Approximate values from a learned model for known or invented materials (not simulated directly).

ML-r²SCAN+rVV10 predicts that the (110) surface plane of ZnAl<sub>2</sub>GeN<sub>4</sub> (#31) has an IP of 5.73 eV. ML-r2SCAN gives the (001) surface plane of Ba<sub>4</sub>PbMo<sub>5</sub>O<sub>10</sub>F<sub>20</sub> (#1) an IP of 8.20 eV. ML-r²SCAN+rVV10 predicts that the (10-10) surface plane of CaY<sub>2</sub>HfTe<sub>6</sub> (#162) has an IP of 5.05 eV. ML-r2SCAN predicts that the (100) surface plane of Cs<sub>2</sub>MgZn<sub>2</sub>Si<sub>2</sub>H<sub>10</sub> (#2) has an IP of 4.34 eV. ML-r2SCAN gives the (101) surface of PbP4O12 (I41/acd) an IP of 8.37 eV. ML-r²SCAN+rVV10 predicts that the (110) surface plane of Na<sub>3</sub>GaSb<sub>2</sub> (#72) has an IP of 3.17 eV. ML-r²SCAN+U predicts that the (010) surface plane of Mg<sub>4</sub>BeZn<sub>3</sub>Ni<sub>12</sub>O<sub>20</sub> (#65) has an IP of 4.88 eV. ML-r2SCAN predicts that the (10-1) surface plane of Mg<sub>3</sub>O<sub>2</sub>Se (#15) has an IP of 4.89 eV. ML-r2SCAN predicts that the (001) surface plane of CsLi<sub>2</sub>As (#59) has an IP of 1.44 eV. ML-r²SCAN+U gives the (101) surface plane of FeSi<sub>5</sub>O<sub>12</sub> (#3) an IP of 7.63 eV. ML-r²SCAN+rVV10 predicts that the (0001) surface plane of Y<sub>3</sub>O<sub>3</sub>BrF<sub>2</sub> (#164) has an IP of 7.46 eV. ML-r²SCAN+rVV10 predicts that the (100) surface of RbBaNbO4 (P21/c) has an IP of 4.80 eV. ML-r2SCAN gives the (110) surface plane of TiGeRuO<sub>6</sub> (#102) an IP of 6.50 eV. ML-r²SCAN+rVV10 gives the (001) surface plane of YMnAlS<sub>4</sub> (#74) an IP of 5.85 eV. ML-r2SCAN gives the (101) surface plane of KNa<sub>2</sub>AsO<sub>4</sub> (#121) an IP of 4.73 eV. ML-r2SCAN predicts that the (010) surface plane of Na<sub>2</sub>BeGeSe<sub>4</sub> (#7) has an IP of 5.60 eV. ML-r2SCAN predicts that the (100) surface plane of KBeAs (#61) has an IP of 1.79 eV. ML-r2SCAN predicts that the (110) surface of ZnGeN2 (Pca21) has an IP of 5.59 eV. ML-PBEsol predicts that the (10-1) surface plane of AlSiCP (#2) has an IP of 5.21 eV. ML-r2SCAN predicts that the (100) surface plane of MgZn<sub>3</sub>S<sub>4</sub> (#215) has an IP of 6.14 eV. ML-r2SCAN gives the (100) surface plane of BaZr<sub>2</sub>O<sub>5</sub> (#62) an IP of 4.75 eV. ML-r²SCAN+U predicts that the (10-10) surface plane of Na<sub>2</sub>MgF<sub>4</sub> (#189) has an IP of 7.63 eV. ML-r2SCAN predicts that the (10-10) surface plane of Y<sub>3</sub>AlVS<sub>7</sub> (#173) has an IP of 4.85 eV. ML-r2SCAN predicts that the (010) surface plane of Na<sub>3</sub>Pb<sub>2</sub>NpS<sub>6</sub> (#12) has an IP of 4.88 eV.